Surrogate-model predictions

When trigonal TiTe2(0001) on a monoclinic Pt3Si(11-1) substrate is calculated with estimated r2SCAN+rVV10, the work of interfacial separation is 1.12 J/m². We ran estimated r2SCAN+rVV10 on hexagonal WN(0001) on a cubic Sc3InN(110) substrate and found that its work of interfacial separation is 4.52 J/m².